Surrogate-model predictions

According to estimated r2SCAN+rVV10, F-43m InP(110) on Pmc21 ScAlN2(010) [wurtzite (10-10)] has an interfacial work of separation of 1.34 J/m2.